Estimates, from a fitted model

For each compound: ML-estimated band gap [electronvolts]; ML-estimated θ_D [K]; ML-estimated highest zone-center phonon frequency [cm⁻¹]; ML-estimated melting temperature T_m [kelvins]; ML-estimated thermal conductivity κ [W/(cm K)]
Li2Al2SnS6 | 3.22 315 500 1116 0.0186
PdS₁.₉Se₀.₁ | 0.84 244 465 993 0.239
Ga₁.₇Cu₀.₀₃S₂.₉₇ (gallium copper sulfide) | 2.80 303 413 1345 0.0319
Na2O16Se3W3 | 3.75 297 1005 1001 0.0172
B₀.₇In₀.₃Sb | 0.75 319 571 1028 0.140
PdBi₆Gd₂Cl₂O₁₂ | 1.77 245 639 1341 0.0114
Bi1.67In0.33Se3 | 0.56 170 185 989 0.0060
Er1.8Ho0.2CdS4 | 2.54 239 333 1771 0.0239